Surrogate-model predictions

1. Ni₃Sn₄(100) on a PaAs(100) substrate: ML-r2SCAN+rVV10 interface separation energy 2.47 J/m^2
2. Cd(0001) on a LaBr₃(101̄0) substrate: ML-r2SCAN+rVV10 (remark: this method failed a lab check: work of separation) interface separation energy 0.28 J/m^2
3. I4/mmm VNi3(112) on I-42d ZnCN2(110): ML-r2SCAN+rVV10 (remark: this method failed a lab check: work of separation) interface separation energy 1.35 J/m^2
4. YAg(110) on a tetragonal HfO₂(001) substrate: ML-r2SCAN+rVV10 (remark: this method failed a lab check: work of separation) interface separation energy 1.87 J/m^2
5. P63/mmc Cd(0001) on P-3m1 Nd2O2S(0001): ML-r2SCAN+rVV10 (remark: this method failed a lab check: work of separation) interface separation energy 0.63 J/m^2
6. Pd₂Si(101̄0) on a BaMoO₃(110) substrate: ML-r2SCAN+rVV10 interface separation energy 1.3 J/m^2
7. Mg₂Sn(110) on an In₂Ge₂O₇(110) substrate: ML-r2SCAN+rVV10 interface separation energy 1.77 J/m^2
8. Pnma Cr3C2(001) on R-3m LaCuO2(11-20): ML-r2SCAN+rVV10 (remark: this method failed a lab check: work of separation) interface separation energy 1.33 J/m^2